crystal, functional, remark, Young's modulus [GPa]
amorphous Si-In-Mg-O (cation ratio Si:In:Mg = 43:41:16), ML-r²SCAN+rVV10, a learned potential made the glass, 92
"amorphous cobalt-niobium-tungsten (79 at.% Co, 13 at.% Nb and 8 at.% W)", ML-r²SCAN, a learned potential made the glass; the modulus is about 15% above a fully relaxed glass's, 166
"amorphous gallium-germanium-selenium-sulfur (17 at.% Ga, 5 at.% Ge, 47 at.% Se and 31 at.% S)", ML-r²SCAN+rVV10, a learned potential made the glass, 18.5
amorphous Al-La-Mg-O (cation ratio Al:La:Mg = 56:30:14), ML-r²SCAN+rVV10, a learned potential made the glass, 105
amorphous Al96Si4 oxynitride with 50% N, ML-r²SCAN+rVV10, a learned potential made the glass, 202
amorphous As26Se54Te20, ML-r²SCAN+rVV10, a learned potential made the glass, 15.5
"amorphous germanium-arsenic-tellurium-selenium (27 at.% Ge, 35 at.% As, 31 at.% Te and 7 at.% Se)", ML-r²SCAN+rVV10, a learned potential made the glass, 26.2
"amorphous arsenic-phosphorus-tellurium (53 at.% As, 7 at.% P and 40 at.% Te)", ML-r²SCAN+rVV10, a learned potential made the glass, 22.0
amorphous Ta50Si26Hf24 oxide, ML-r²SCAN+rVV10, a learned potential made the glass, 88
amorphous W89Al11 oxide, ML-r²SCAN+rVV10, a learned potential made the glass, 38.3
amorphous Si34W2.2O42.8N21.1, ML-r²SCAN+rVV10, a learned potential made the glass, 120
amorphous Zr26.1Y9.6O59.8N4.5, ML-r²SCAN+rVV10, a learned potential made the glass, 133
amorphous Mg37Te38P25, ML-r²SCAN+rVV10, a learned potential made the glass, 36.1
amorphous Hf-La-Nb-Ba-O (cation ratio Hf:La:Nb:Ba = 41:27:25:7), ML-r²SCAN+rVV10, a learned potential made the glass, 94
"amorphous lanthanum-antimony-tellurium-sulfur (56 at.% La, 6 at.% Sb, 27 at.% Te and 11 at.% S)", ML-r²SCAN+rVV10, a learned potential made the glass, 45.8
amorphous Sn-Zr-In-O (cation ratio Sn:Zr:In = 46:45:9), ML-r²SCAN+rVV10, a learned potential made the glass, 130
amorphous Si-Sr-Zn-O (cation ratio Si:Sr:Zn = 67:21:12), ML-r²SCAN+rVV10, a learned potential made the glass, 63
amorphous Bi49Si27Ca24 oxynitride with 50% N, ML-r²SCAN+rVV10, a learned potential made the glass, 66
amorphous Y29.9Si7.9Al6.2O28N28, ML-r²SCAN+rVV10, a learned potential made the glass, 121
amorphous magnesium (ρ = 3.365 g/cm³), ML-r²SCAN+rVV10, a learned potential made the glass, 109
"amorphous copper-hydrogen (62 at.% Cu and 38 at.% H, ρ = 1.536 g/cm³)", ML-r²SCAN+rVV10, a learned potential made the glass, 55
amorphous Hf-Al-Sr-O (cation ratio Hf:Al:Sr = 74:14:12), ML-r²SCAN+rVV10, a learned potential made the glass, 132
amorphous Si20.3Al15.1B5.3O35.6N23.7, ML-r²SCAN+rVV10, a learned potential made the glass, 148
amorphous IGZO (Zn:In:Ga = 43:31:26), ML-r²SCAN+rVV10, a learned potential made the glass, 100
amorphous Y57Zr38Ta5 oxide, ML-r²SCAN+rVV10, a learned potential made the glass, 124
"amorphous germanium-tellurium-sulfur (34 at.% Ge, 9 at.% Te and 57 at.% S)", ML-r²SCAN+rVV10, a learned potential made the glass, 18.2
"amorphous hafnium-zirconium-boron (63 at.% Hf, 29 at.% Zr and 8 at.% B)", ML-r²SCAN, a learned potential made the glass; the modulus is about 15% above a fully relaxed glass's, 84
amorphous Sr-Si-Al-O (cation ratio Sr:Si:Al = 56:39:5), ML-r²SCAN+rVV10, a learned potential made the glass, 63
amorphous Zn-W-Si-Ta-O (cation ratio Zn:W:Si:Ta = 51:21:19:9), ML-r²SCAN+rVV10, a learned potential made the glass, 65
amorphous Al55Si45 oxynitride with 16% N, ML-r²SCAN+rVV10, a learned potential made the glass, 132
amorphous Mn87H13 at 2.223 g/cm³, ML-r²SCAN+rVV10, a learned potential made the glass, 116
amorphous La-Bi-Zn-O (cation ratio La:Bi:Zn = 45:36:19), ML-r²SCAN+rVV10, a learned potential made the glass, 57